Neural-network predictions for materials that may not exist.

Sulfur-site fluorine (F_S) in cesium silver sulfide CsAg5S3 (P42/mnm) (in the growth that favours it most) was studied in ML-r²SCAN+rVV10 with HSE06 band edges (remark: further charges may be stable), where its E_form (EF at midgap) equals 1.2 eV.
Within ML-r2SCAN, the (001) surface of calcium gold sulfide CaAu2S2 (I41/amd) is found to have an E_vac − E_VBM of 5.3 eV.
the lithium sodium technetium oxide Li3NaTc2O8 (P-1) was studied in ML-HSE06, where its predicted electronic band gap equals 1.6 eV.
the sodium tin telluride Na4SnTe3 (Cc) was studied in ML-r2SCAN, where its ε(0) equals 13.